Estimates for ideal, clean interfaces

| crystal | theory | remark | result |
|---|---|---|---|
| Ni(110)/Hf2Ge(211) interface | estimated r2SCAN+rVV10 | - | work per unit area to separate the interface into two free surfaces 3.9 J m-2 |
| Hf2Te(001)/Nb3Sn(100) interface | estimated r2SCAN+rVV10 | - | work per unit area to separate the interface into two free surfaces 1.9 J m-2 |
| TbHg(100)/VTc(111) interface | estimated r2SCAN+rVV10 | - | work per unit area to separate the interface into two free surfaces 3.7 J m-2 |
| Pmmn Cu3Sn(100) on P63/mmc MoTe2(0001) | estimated r2SCAN+rVV10 | this method failed a lab check: work of separation | work per unit area to separate the interface into two free surfaces 0.5 J m-2 |
| Pm-3m TiTc(111) on Fm-3m CoSi2(111) | estimated r2SCAN+rVV10 | - | work per unit area to separate the interface into two free surfaces 4.7 J m-2 |
| Ir(001) deposited on TiSi-terminated Ti5Si3(10−11) | estimated r2SCAN+rVV10 | this method has passed no lab check, and failed one on pairs that react | reversible work per unit area to separate the interface into two free surfaces 5.6 J m-2 |
| CoPt(100)/Sb2Te3(0001) interface | estimated r2SCAN+rVV10 | this method failed a lab check: work of separation | work per unit area to separate the interface into two free surfaces 1.7 J m-2 |
| P6/mmm TaB2(10-11) on F-43m AlAs(110) | estimated r2SCAN+rVV10 | this method failed a lab check: work of separation | work per unit area to separate the interface into two free surfaces 1.4 J m-2 |
| CdCl2(0001)/CaF2(111) interface | estimated r2SCAN+rVV10 | - | work per unit area to separate the interface into two free surfaces 0.3 J m-2 |
| Pm-3m TlCl(100) on P42/mnm MnF2(110) | estimated r2SCAN+rVV10 | - | work per unit area to separate the interface into two free surfaces 0.2 J m-2 |
| Ti5Se4(110)/Au(111) interface | estimated r2SCAN+rVV10 | - | work per unit area to separate the interface into two free surfaces 1.3 J m-2 |
| CsCuO(110)/RbTmO2(0001) interface | estimated r2SCAN+rVV10 | - | work per unit area to separate the interface into two free surfaces 0.6 J m-2 |
| TiSi2(111) (Fddd)/LaOF(001) interface | estimated r2SCAN+rVV10 | this method failed a lab check: work of separation | work per unit area to separate the interface into two free surfaces 0.7 J m-2 |
| Ag2F(01-11)/Ni3Sn4(001) interface | estimated r2SCAN+rVV10 | - | work per unit area to separate the interface into two free surfaces 1.5 J m-2 |
| LaPt2(100)/Bi2TeO6(110) interface | estimated r2SCAN+rVV10 | this method failed a lab check: work of separation | work per unit area to separate the interface into two free surfaces 4.2 J m-2 |
| Hf5Te4(110)/Pd7Se2(001) interface | estimated r2SCAN+rVV10 | - | work per unit area to separate the interface into two free surfaces 1.9 J m-2 |
| Pt3Te4(0001)/Al(111) interface | estimated r2SCAN+rVV10 | - | work per unit area to separate the interface into two free surfaces 0.8 J m-2 |
| PtSi(101)/TiGe2(111) interface | estimated r2SCAN+rVV10 | - | work per unit area to separate the interface into two free surfaces 2.1 J m-2 |
| P42/mnm MoO2(100) on Pm-3m HfIr3(111) | estimated r2SCAN+rVV10 | - | work per unit area to separate the interface into two free surfaces 2.9 J m-2 |
| Hf2Te(001)/Li(100) interface | estimated r2SCAN+rVV10 | - | work per unit area to separate the interface into two free surfaces 1.1 J m-2 |
| NiAl(110) deposited on LaInO3(100) | estimated r2SCAN+rVV10 | this method failed a lab check: a work of adhesion's change between two substrates | reversible work per unit area to separate the interface into two free surfaces 1.7 J m-2 |
| Cmcm ZrSi(111) on P63/mmc Sr(10-11) | estimated r2SCAN+rVV10 | - | work per unit area to separate the interface into two free surfaces 1.5 J m-2 |
| Ba(110) deposited on RuO2(110) | estimated r2SCAN+rVV10 | this method has passed no lab check, and failed one on pairs that react | reversible work per unit area to separate the interface into two free surfaces 3.1 J m-2 |
| LaRu2(111)/ThN(111) interface | estimated r2SCAN+rVV10 | - | work per unit area to separate the interface into two free surfaces 2.4 J m-2 |